Throughout this document, values are a machine-learned model's estimates of what the named functional would produce, not calculations or measurements. Some random noise has been added.

ML-r2SCAN predicts the relaxed film-substrate work of separation for a film of gold(111) on titanium disilicide (001) (C49 type) with an amount of Ti equivalent to 0.38 ML at the interface (remark: not checked against measurements) to be 2.5 J/m^2.
For reference, the ML-HSE06 pair binding energy for neutral pair from neutral constituents (energy cost of separating the pair) for the Fe interstitial complexed with the Ta interstitial (Fe_i–Ta_i) in diamond-cubic Ge is 1.7 eV.
In the ML-r2SCAN description of an interface between molybdenum disilicide and germanium(111) containing one As atom in place of a host Ge atom (remark: an idealized interface), the segregation energy is about -0.7 eV.
The ML-r2SCAN work of adhesion (energy per area to part the interface into relaxed surfaces, leaving the impurity where the energy is lower) for nickel monoaluminide (110) on tungsten carbide-type molybdenum monocarbide (10-10) with C at an areal density of 13.6 nm^-2 where the two meet (remark: not checked against measurements) is 1.94 J/m^2.
ML-r2SCAN puts the segregation energy (negative when the best interface site is more stable than a site inside the semiconductor) for the Na_i defect at an interface site in the trimolybdenum silicide (A15)/silicon(111) stack (remark: an idealized interface) at about -0.6 eV.
Within ML-r²SCAN+rVV10, the relaxed work of separation for the nickel(111)/rock salt-type vanadium nitride (110) boundary decorated with O at a coverage of 0.17 ML (remark: this method has passed no lab check, and failed one on pairs that react) comes to 2.73 J/m^2.
Checked the ML-r²SCAN+rVV10 separation energy per unit area (after relaxation, impurity kept on the side that minimizes the energy) for the interface between gold(111) and orthorhombic perovskite-type lanthanum scandate (001) containing 4.3 B atoms per square nanometre (remark: this method failed a lab check: a work of adhesion's change between two substrates) and got 1.6 J/m^2.
Turning to the cobalt(0001)/CrB-type vanadium monoboride (111) boundary decorated with N at a coverage of 3/4 ML (remark: this method has passed no lab check, and failed one on pairs that react), the ML-r²SCAN+rVV10 impurity-modified work of separation amounts to 2.4 J/m^2.
The film-substrate work of separation (including relaxation, with the impurity remaining on the surface where it is more stable) obtained with ML-r²SCAN+rVV10 for the platinum(111)-on-rutile-type ruthenium dioxide (110) interface carrying 6.4 Cr atoms per square nanometre (remark: this method has passed no lab check, and failed one on pairs that react) is 2.4 J/m^2.
For the relaxed film-substrate work of separation for CrB-type vanadium monoboride (111) coated with gold(001), with S at 7.6 atoms per nm² at the boundary (remark: not checked against measurements), the ML-r2SCAN value is 0.4 J/m^2.
If ML-HSE06 is used for interstitial Pd next to interstitial vanadium in diamond cubic Si (Fd-3m), the resulting binding energy (positive if they attract) (between neutral defects) is about 0.9 eV.
